| crystal | space group | case | functional | remark | result |
|---|---|---|---|---|---|
| La₃RuCu | P1̄ | - | ML-DFT (r2SCAN) | - | magnitude of the spin polarization at the Fermi level 4 % |
| ThFeH6 | R-3m | at 300 K | ML-DFT (r2SCAN) | - | 50% quantile of the κL-weighted phonon frequency distribution 70 cm-1 |
| Sr₁₁CaV₄CoO₂₉ | R3 | - | ML-r2SCAN+U | - | average volume per atom 14 Å³ per atom |
| Ag₂Cu₃F₁₀ | C2/m | - | ML-DFT (r2SCAN) | - | saturation magnetization 0.10 T |
| Mg₃Pd₂Ga₃Ge | P6̄2m | - | ML-DFT (r2SCAN) | - | best-axis ρλ 14 ×10⁻¹⁶ Ω m² |
| La3SbS4 | I-42m | - | ML-DFT (r2SCAN) | - | universal elastic anisotropy index 0.6 |
| HoIrSb | Pnma | - | ML-DFT (r2SCAN) | - | reflectivity (450 nm) 40 % |
| Na₂Ni(CO₃)₂ | P2₁/c | - | ML-DFT (r2SCAN) | - | highest zone-centre LO frequency 1598 cm-1 |
| MgAsAl2 | P4/m | - | ML-DFT (r2SCAN) | - | absorptive part of the interband relative permittivity at 1.5 eV 25 |
| cubic YbHg(110)/cubic LaTe(100) junction | - | - | ML-r2SCAN+rVV10 | - | contact potential difference (CPD) 0.6 eV |
| AcFe2Ge2 | I4/mmm | - | ML-DFT (r2SCAN) | probably metallic, and in good metals electrons carry most of the heat | minimum phonon thermal conductivity 0.70 W m⁻¹ K⁻¹ |
| Zn₅CoRu₄ | P6₃/mmc | - | ML-DFT (r2SCAN) | - | elastic constant C33 306 GPa |
| YLu₃O | P2₁/c | - | ML-DFT (r2SCAN) | - | Pugh's ratio B/G 1.6 |
| Ba₃Tb₂Sn₂Sb₄ | Amm2 | - | ML-r2SCAN+rVV10 | - | ħω of the lowest plasmon 12 eV |
| Ag2InGaSe4 | I-4 | - | ML-r2SCAN+rVV10 | - | electron eff. mass (ab plane) 0.09 m0 |
| LiAgAl₂S₄ | I4̄ | - | ML-r2SCAN+rVV10 shifted to the HSE06 gap | - | linear absorption coefficient (direct transitions, 589 nm) 0 per μm |